Surrogate-model predictions

Within ML-r2SCAN+rVV10, Fm-3m Cu(100) on P-3m1 BaMg2Sb2(0001) (remark: this method failed a lab check: work of separation) is found to have a work of separation of 1.53 J/m².

Within ML-r2SCAN+rVV10, the WB₂(0001) (P6₃/mmc)/BN(100) (F4̄3m) interface (remark: this method failed a lab check: work of separation) is found to have a work of separation of 4.59 J/m².

the RuSi(100) (P2₁3)/SnO₂(110) (P4₂/mnm) interface was studied in ML-r2SCAN+rVV10, where its work of separation equals 1.74 J/m².

Within ML-r2SCAN+rVV10, the PtSi(100) (Pnma)/MoO₃(100) (Pnma) interface (remark: this method failed a lab check: work of separation) is found to have a work of separation of 1.33 J/m².

the Ti(101̄1) (P6₃/mmc)/Pd₃B(001) (Pnma) interface was studied in ML-r2SCAN+rVV10, where its work of separation equals 4.34 J/m².

the HfN(100) (Fm3̄m)/SbI₃(101̄1) (R3̄) interface was studied in ML-r2SCAN+rVV10 (remark: this method failed a lab check: work of separation), where its work of separation equals 1.24 J/m².

the Ni₅Ge₃(100) (C2)/TmIn₃(100) (Pm3̄m) interface was studied in ML-r2SCAN+rVV10, where its work of separation equals 3.03 J/m².

Im-3m Fe(110) on P21/m In6S7(100) was studied in ML-r2SCAN+rVV10 (remark: this method failed a lab check: work of separation), where its work of separation equals 2.24 J/m².